Zn (Fm-3m), dilute Y solute / ML-r2SCAN / enthalpy of solution from the pure element -0.7 eV
rhombohedral CoCs2H6Li (R-3m, rhombohedral) / ML-HSE06 / estimated bandgap 4.2 eV
(10-10) hexagonal Co4Pd3 surface (P63mc, hexagonal) / ML-r2SCAN / work function 4.7 eV
tetragonal AgSc5Se4Te4 (P-42m, tetragonal) / ML-r²SCAN and r²SCAN+rVV10 / ε_∞ 9